Formula; Symmetry; System; Method; Result
rhombohedral AgInSe₂(101̄1) surface; R3̄m; -; ML-BEEF-vdW, on RPBE's structures; adsorption energy of OH by BEEF-vdW 0.7 eV
W2B3; Cmcm; (131) surface; ML-RPBE; adsorption energy of N by RPBE -0.8 eV
trigonal Ba₈Bi₇O₂₄(011̄1) surface; P3m1; -; ML-RPBE; adsorption energy of H by RPBE -1.7 eV
cubic Ta₆RhAu(100) surface; Pm3̄; -; an ML model of the study of adsorption in HSE06 (starting from r²SCAN's structures); adsorption energy of O by HSE06 -2.6 eV
cubic TiC(100) surface; Fm3̄m; -; an ML model of the study of adsorption in HSE06 (starting from r²SCAN+rVV10's structures); adsorption energy of H by HSE06 -0.6 eV
La2Pd3Zn4Ga; P-4m2; (100) surface; an ML model of the study of adsorption in HSE06 (starting from r²SCAN's structures); adsorption energy of H by HSE06 -0.4 eV
orthorhombic SrMg₄Pd(110) surface; Cmcm; -; ML-RPBE; adsorption energy of O by RPBE -2.1 eV
orthorhombic VIrB₃(010) surface; Cmcm; -; ML-RPBE; adsorption energy of CO by RPBE -1.3 eV
rhombohedral MgPt₃B(011̄5) surface; R3̄m; -; ML-RPBE; adsorption energy of HCOO by RPBE -1.6 eV
GaZr2MoN5; I-4m2; (001) surface; ML-RPBE; adsorption energy of O by RPBE 0.6 eV
MoZn6; C2/m; (20-1) surface; an ML model of the study of adsorption in HSE06+D4 (starting from r²SCAN's structures); adsorption energy of S by HSE06+D4 -1.8 eV
Dy4Zr2Mn2Fe4Si9; P4/nmm; (001) surface; ML-DFT-r2SCAN; adsorption energy of S by r2SCAN -3.1 eV
Ti10Fe11Cu14Mo; Cmcm; (150) surface; ML-RPBE; adsorption energy of O by RPBE -2.1 eV
monoclinic Ni₃Rh₄(010) surface; Cm; -; ML-DFT-r2SCAN; adsorption energy of C by r2SCAN 1.5 eV
tetragonal HfCoPtZn(100) surface; I4̄m2; -; ML-RPBE; adsorption energy of N by RPBE -0.9 eV
MgFe3Au2Te12; P2/m; (001) surface; ML-RPBE; adsorption energy of H by RPBE 0.3 eV
MoB; P-6m2; (11-20) surface; ML-RPBE; adsorption energy of H by RPBE -0.5 eV
zinc-blende InN(110) surface; -; -; ML-BEEF-vdW, on RPBE's structures; adsorption energy of H by BEEF-vdW -0.8 eV
rhombohedral YSc(BO₃)₂(101̄4) surface; R3̄; -; ML-BEEF-vdW, on RPBE's structures; adsorption energy of CH3 by BEEF-vdW 1.7 eV
hexagonal ZrNbB₄(101̄0) surface; P6/mmm; -; ML-RPBE; adsorption energy of S by RPBE -2.6 eV
tetragonal Th₂Ca₂Y(201) surface; P4/mbm; -; an ML model of the study of adsorption in HSE06 (starting from r²SCAN+rVV10's structures); adsorption energy of S by HSE06 -3.6 eV
MgVZn4Rh6O16; I-42m; (102) surface; ML-RPBE; adsorption energy of Cl by RPBE -1.1 eV
trigonal InC(101̄0) surface; P3̄m1; -; ML-RPBE; adsorption energy of N by RPBE 1.2 eV
hexagonal AgPtZn(101̄0) surface; P6₃/mmc; -; ML-DFT-r2SCAN; adsorption energy of H by r2SCAN -0.4 eV